Formula	Symmetry	Method	low-frequency dielectric constant
RbLi2(IO3)3	P21/c	ML-r²SCAN+U and HSE06	8
As2O5	Pnma	ML-r²SCAN+U	9
Ra2Mn3As5P5O25	C2	ML-r²SCAN+U and HSE06	8
CrP3O9	Imm2	ML-r²SCAN and HSE06	5.1
Ra3NdHf3SbO13	P312	ML-r2SCAN	19
Zn4Fe3RhN4O4	P21/m	ML-r2SCAN	17
C5H8ClNO3	P212121	ML-r2SCAN	4.3
Bi2ZnB2O7	Pba2	ML-HSE06	19
K2TlVCl6	P-1	ML-r²SCAN+U+rVV10 and HSE06	10
Nb2InGaSe3S	P1	ML-r2SCAN	27
Rb2AsTe2	C2/m	ML-r²SCANh	9
SrCaSi4P4	C2	ML-r2SCAN	16